Learned estimates of DFT results (not calculations).

## BiPtNbO6 (P-31c)
ML-r²SCAN+U results
maximum phonon frequency: 729 cm-1

## HoKO₂ (No. 166)
ML-r2SCAN results
maximum phonon frequency: 534 cm-1

## LiBaTi2F11 (I4/m)
ML-r2SCAN results
maximum phonon frequency: 713 cm-1

## ordered Ba₀.₅Ca₀.₅Sc₃Al₀.₅Ga₀.₅ (No. 160)
ML-r2SCAN results
maximum phonon frequency: 273 cm-1

## Ba2LaNbO6 (F-43m)
ML-r2SCAN results
maximum phonon frequency: 785 cm-1

## Br₃IrSe₆ (No. 167)
ML-r²SCAN+rVV10 results
maximum phonon frequency: 250 cm-1

## F₃RbSr (No. 19)
ML-r2SCAN results
maximum phonon frequency: 400 cm-1

## MoO₆Sr₃ (No. 148)
ML-r2SCAN results
maximum phonon frequency: 736 cm-1